Estimated by a model fitted to DFT

crystal  space group  case  functional  remark  result
wurtzite GaN  P63mc  nearest-neighbour configuration of a single K atom replacing Ga and the K interstitial  ML-HSE06  shallow levels aren't counted  E_C − ε(+1/0) 2.49 eV
3C-SiC  -  nearest-neighbor pair of Ge replacing a Si atom and Al substituting for Si  estimated HSE06  shallow levels aren't counted  distance of the 0/-1 level below the conduction band 1.97 eV
wurtzite AlN  -  Ca_Al-Mn_Al pair  ML-HSE06  shallow levels aren't counted  +2/+1 level below the conduction band minimum 5.5 eV
beta-Si3N4  P63/m  1NN complex of a single Si atom replacing N with one Li atom in an interstitial position  ML-HSE06  shallow levels aren't counted  +2/0 level below the conduction band minimum 3.38 eV
HfSiO4  I41/amd  Ge on the Si sublattice immediately neighbouring a single Sn atom replacing Si  surrogate HSE06  shallow levels aren't counted  E_C − ε(0/-2) 1.59 eV
bulk 2H-WS2  -  Be_W substitution beside boron substituting for tungsten  estimated HSE06  shallow levels aren't counted  transition level below conduction band (0/-1) 1.2 eV
argutite (GeO2)  -  Mg_Ge-Sr_Ge complex  ML-predicted HSE06  shallow levels aren't counted  ε(-2/-3) measured down from the conduction band edge 1.53 eV
cubic diamond (C)  -  antimony on the carbon site paired with a zinc atom occupying a carbon site  estimated HSE06  shallow levels aren't counted  depth of the +1/0 level below the CBM 2.63 eV
2H-MoS2  P63/mmc  Zn_Mo substitution beside tungsten at a molybdenum site  ML-HSE06  shallow levels aren't counted  0/-1 thermodynamic level below the CBM 1.19 eV
InGaZnO4  P2/m  Li_Zn-S_O complex, an ordered alloy  estimated HSE06  shallow levels aren't counted  transition level below conduction band (+3/+1) 1.82 eV
bixbyite In2O3  -  one S atom in place of a host O atom paired with La at a site normally held by In at nearest-neighbour distance  surrogate HSE06  shallow levels aren't counted  transition level below conduction band (+4/+2) 1.7 eV
zinc-blende GaAs  -  Te occupying one As site immediately neighbouring the Mo-on-Ga substitution  ML-predicted HSE06  shallow levels aren't counted  +1/0 level below the conduction band minimum 0.59 eV
HfZrO4  Pc  B on Zr's site next to Fe on Hf's site, an ordered alloy  estimated HSE06  shallow levels aren't counted  distance of the 0/-1 level below the conduction band 4.4 eV
CuAu-type InGaAs2  -  nearest-neighbour configuration of an empty Ga lattice site and substitutional Se on the As site, an ordered alloy  ML-estimated HSE06  shallow levels aren't counted  energy of the -1/-2 transition below the conduction band bottom 0.29 eV
alpha-Al2O3  R-3c  Lu on Al's site next to interstitial O  ML-HSE06  shallow levels aren't counted  transition level below conduction band (+1/0) 6.91 eV
β-Ga2O3  C2/m  vacancy on the O sublattice with P on the O sublattice as its nearest neighbour  ML-HSE06  shallow levels aren't counted  +5/+3 transition level relative to the CBM (downward) 2.97 eV
α-quartz SiO2  -  complex of Na at an interstitial site and the H_i defect at nearest-neighbour separation  ML-estimated HSE06  shallow levels aren't counted  transition level below conduction band (+2/0) 4.1 eV
monoclinic HfO2  -  single In atom replacing Hf paired with a single O interstitial at nearest-neighbour distance  ML-estimated HSE06  shallow levels aren't counted  transition level below conduction band (-1/-3) 2.99 eV